In place of calculations or measurements, all entries below give a machine-learned model's estimate of what the named method would yield. Some random noise has been added.

Note that the ML-HSE06 binding energy (cost of moving the two defects far apart, all species neutral) for the 1NN complex of a single Pd interstitial with the Na-on-Sn substitution in rutile SnO2 is 5.18 eV.
Question: For Cr at a site normally held by W adjacent to an adsorbed Ti atom in monolayer WS2, what is the pair binding energy (energy of the isolated neutral defects minus that of the neutral pair) in ML-HSE06? Answer: about 1.80 eV.
The ML-HSE06 number for the neutral-pair binding energy (positive when the pair is more stable than its separate neutral parts) of a single Co interstitial paired with a single Zr interstitial at nearest-neighbour distance in zinc-blende GaP is about 1.7 eV.
The neutral binding energy (referenced to the two isolated neutral defects, positive if pairing is favoured) for a vacant Si site next to As substituting for Hf in hafnon, HfSiO4, according to ML-HSE06, is 4.5 eV.
The ML-HSE06 binding energy for an extra F atom on the monolayer paired with a single Sn atom replacing W at nearest-neighbour distance in monolayer WS2 (remark: all defects neutral) is about 1.3 eV.
We report the ML-HSE06 binding energy (neutral pair relative to its separate neutral parts, positive if bound) for a complex of Bi occupying one P site and N occupying one P site at nearest-neighbour separation in zinc-blende InP as about 0.3 eV.
